Surrogate-model predictions

estimated r2SCAN gives mobile interstitial Pd in charge state +2 in BeO in P63mc (wurtzite) an activation energy for migration of 1.53 eV.
estimated HSE06 predicts that Mo migration by the interstitial mechanism in SiC in P63mc (4H, charge +4) has a migration barrier of 2.76 eV.
ML-predicted r2SCAN predicts that Se atom at an interstitial site [+1] in quartz-type GeO2 has a long-range migration barrier of 0.82 eV.
ML-estimated HSE06 predicts that W on interstitial sites in the +1 charge state in ZnSe in F-43m (zinc-blende) has a migration barrier of 1.04 eV.
ML-estimated r2SCAN gives As_O with a neighbouring V_O with charge +3 in polar orthorhombic HfO2 a migration barrier of 1.95 eV.
ML-predicted r2SCAN gives C hopping via vacancies in SnO in P4/nmm (tetragonal, on O's site, paired with a vacancy of O, charge 0) a migration enthalpy of 1.52 eV.
ML-r2SCAN gives Mn on interstitial sites [+2] in Si (diamond-cubic) an energy barrier for diffusion (excluding formation) of 0.8 eV.
ML-HSE06 gives interstitial Pt atoms in charge state +4 in TiO2 in P42/mnm (rutile) a migration barrier of 1.73 eV.